rhombohedral Sr₂Zr₇O₁₆ [R-3], Sr vacancy hopping, ion charge: 2, path: the easiest by ML-r²SCAN on a learned potential's paths => E_mig 1.4 eV
amorphous Sb27Ga73 by an ML model of a learned potential => dens. 5.1 g cm⁻³
monoclinic AgZnVF₆ [C2/c], (010)-oriented surface, from the bulk band edges by ML-HSE06 => ionization energy 7.1 eV
Fd-3m Co3O4(100) on Fm-3m RbI(100), fit 2 by ML-r²SCAN+rVV10 (remark: this method failed a lab check) => work per unit area to separate the interface into two free surfaces 0.7 J m-2
monolayer TiS₃ in contact with NbSe₂ by ML-r²SCAN+rVV10 with HSE06 band edges (remark: this method failed a lab check) => electron Schottky barrier 0.8 eV
Ta₃Hf on an a-ZrO₂ substrate, with 2 O/nm² at the interface by ML-r2SCAN (remark: a learned potential made the glass; this method failed a lab check) => WF_eff 3.8 eV
monoclinic ZnYCN₃ [Cc] by ML-HSE06+D3 => predicted band gap 4.0 eV
C5H10 [P21/c], H vacancy by ML-HSE06 (remark: further charges may be stable) => E(0/-1) - E_VBM 6.2 eV